# Neural-network predictions for possibly hypothetical materials (not calculations)

Compound & Space group & Case & Method & Remark & Result \\
\hline
AlTaO4 & C2/m & W on Ta's site & ML-DD-RSH-CAM & further charges may be stable & transition level above valence band (+1/0) 4.7 eV \\
BaGeO₃/BiGaO₃ heterostructure, coherently strained to (001)-oriented Sr₀.₅Pb₀.₅Hf₀.₅Sn₀.₅O₃ & - & - & an ML model of a dielectric-dependent hybrid + spin-orbit coupling & this method failed a lab check & hole barrier from the first layer into the second -0.7 eV \\
Sr₂NbO₄(001) surface & I4/mmm, no. 139 & - & an ML model of the study of adsorption in HSE06 (starting from r²SCAN's structures) & - & adsorption energy of O by HSE06 0.3 eV \\
Hf₇SiO₁₆ & Pmmm, no. 47 & - & ML-DFT-r2SCAN & - & shear modulus 90 GPa \\
ZnBiO₃ & P2₁/c, no. 14 & - & ML-DFT-r2SCAN & - & mean linear thermal expansion at 300 K 8 ppm/K \\
GaAl₃As₄ & R3m, no. 160 & neutral vacancy on the As sublattice, arsenic chemical potential at its upper limit & ML-DFT-r2SCAN & - & formation energy 4.2 eV \\
YScSe3 & C2/m & Zr on Y's site & ML-r²SCAN+rVV10 with HSE06 band edges & further charges may be stable & transition level above valence band (+1/0) 1.3 eV \\
KIn3N2H12 & P21/c & - & ML-DFT-r2SCAN & - & electron effective mass 0.6 m_e \\
Li₂HfS₃ & P2₁/m, no. 11 & - & ML-r²SCAN+rVV10 & - & electron effective mass 0.7 m_e \\
amorphous Sn44In35Ge21 oxide & - & - & ML-r²SCAN+rVV10 & a learned potential made the glass & Young's modulus 109 GPa \\
HfMg4Zr3Ga8N16 & I-42m & - & ML-r²SCAN+rVV10, without spin-orbit coupling, averaged at 300 K, over all directions & - & mean hole mass 2.1 mₑ \\
Pnma Sr3GeO(010) on P-3m1 CaMg2N2(10-11) & - & - & ML-r²SCAN+rVV10 with HSE06 band edges & - & valence offset (film less substrate) 1.6 eV \\
TlCo2PtO6 & Cmcm & - & ML-DFT-r2SCAN & - & formation energy -1.0 eV/atom \\
LiMnVF₇(131̄) surface & Cc, no. 9 & - & ML-r²SCAN+U & - & surface energy 0.4 J/m2 \\
BAlN2 & I-42d & interstitial Al, in the growth that favours it most & ML-r²SCAN with HSE06 band edges & further charges may be stable & formation energy with Fermi level in mid gap 6.8 eV \\
fcc Au(100) grown on tetragonal PrOBr(001) & - & - & ML-r²SCAN+rVV10 & this method failed a lab check & work of separation 0.4 J/m² \\